formula & method & remark & formation energy relative to the pure elements [eV atom⁻¹] \\
\hline
glassy Nb24.2Pb7.6O68.2 & ML-r2SCAN+rVV10 & a learned potential made the glass & -2.6 \\
glassy AsTeS (atomic ratio As:Te:S = 31:57:12) & ML-r2SCAN+rVV10 & a learned potential made the glass & 0.1 \\
glassy Nb19.6W3.7Ti3.5Zr2O71.2 & ML-r2SCAN+rVV10 & a learned potential made the glass & -2.8 \\
glassy SiN:H (76 at.% Si, 9 at.% N and 15 at.% H, ρ = 1.981 g/cm³) & ML-r2SCAN+rVV10 & a learned potential made the glass & 0.1 \\
glassy Si–B–O–N (26.8 at.% Si, 15.1 at.% B, 21.5 at.% O and 36.6 at.% N) & ML-r2SCAN+rVV10 & a learned potential made the glass & -1.6 \\
glassy CoSiO (atomic ratio Co:Si:O = 40:26:34, ρ = 2.379 g/cm³) & ML-r2SCAN+rVV10 & a learned potential made the glass & -1.1 \\
glassy GeSbTeSe (atomic ratio Ge:Sb:Te:Se = 30:8:29:33) & ML-r2SCAN+rVV10 & a learned potential made the glass & -0.1 \\
glassy InTiSe (atomic ratio In:Ti:Se = 18:11:71) & ML-r2SCAN+rVV10 & a learned potential made the glass & -0.5 \\
a-OsGaAlB (atomic ratio Os:Ga:Al:B = 33:26:22:19) & ML-r2SCAN & a learned potential made the glass & -0.1 \\
amorphous Si10Nb86Se4 & ML-r2SCAN+rVV10 & a learned potential made the glass & -0.1 \\
a-CoZr (atomic ratio Co:Zr = 71:29) & ML-r2SCAN & a learned potential made the glass & -0.1 \\
glassy Y–Al–O–N (26 at.% Y, 18.8 at.% Al, 30.9 at.% O and 24.3 at.% N) & ML-r2SCAN+rVV10 & a learned potential made the glass & -2.6 \\